Rb$_3$(OH$_3$)$_4$H$_3$ (space group I$\bar{4}$3d, cubic) | ML-r2SCAN | hole effective mass 10.8 mₑ
Ba$_4$Li$_5$InO$_{10}$ (space group P$\bar{1}$, triclinic) | ML-r2SCAN | hole effective mass 3.8 mₑ